A fitted model's guesses for possibly hypothetical materials

| formula | symmetry | case | theory | result |
|---|---|---|---|---|
| orthorhombic Ge2ON2 | Pnnm | T = 300 K | ML-r2SCAN+rVV10 | phonon thermal conductivity of the isotopically pure crystal 43 W/(m·K) |
| orthorhombic Zr2Zn2Bi6TeO17 | Pba2 | - | ML-r2SCAN meta-GGA | average lattice thermal conductivity κL at 300 K without isotope scattering (Boltzmann transport equation, r2SCAN) 1.1 W/(m·K) |